Surrogate-model predictions

compound; functional; remark; work of separation [J m⁻²]
cerium(111) on a molybdenum monocarbide (10−10) substrate; ML-predicted r2SCAN+rVV10; this method has passed no lab check, and failed one on pairs that react; 4.36
cubic cesium auride (110)/cubic xenon(100) junction; ML-predicted r2SCAN+rVV10; -; 0.2
Fm-3m Rh(100) on R-3m RbLuSe2(0001); ML-predicted r2SCAN+rVV10; this method failed a lab check: work of separation; 0.51
cubic zinc sulfide (111)B/trigonal SrMg₂As₂(0001) junction; ML-predicted r2SCAN+rVV10; -; 1.21
full-Heusler Co₂MnSn(111)/tetragonal dihafnium silicide (211) junction; ML-predicted r2SCAN+rVV10; -; 4.45
face-centered cubic gold(100)/full-Heusler Co₂FeAl(111) junction; ML-predicted r2SCAN+rVV10; -; 3.26
anti-ThCr2Si2-type Gd₂BiO₂(001)/tetragonal yttrium disilicide (101) junction; ML-predicted r2SCAN+rVV10; -; 2.04
bcc chromium(111)/face-centered cubic lead(110) junction; ML-predicted r2SCAN+rVV10; -; 2.4